Estimates for ideal, clean interfaces

## tetragonal palladium sulfide (001) covered by orthorhombic barium titanate (100)
surrogate r²SCAN+rVV10 results
work of separation: 1.03 J/m²

## tetragonal thorium oxysulfide (001) covered by rhombohedral Ba₃Nb₂O₈(011̄2)
surrogate r²SCAN+rVV10 results
work of separation: 0.93 J/m²

## P-6m2 LiPd(10-10) on Ibam Ba2ZnAs2(010)
surrogate r²SCAN+rVV10 results
remark: this method failed a lab check: work of separation
work of separation: 1.46 J/m²

## cubic potassium chloride (110) covered by pyrite-type palladium diantimonide (110)
surrogate r²SCAN+rVV10 results
remark: this method failed a lab check: work of separation
work of separation: 0.47 J/m²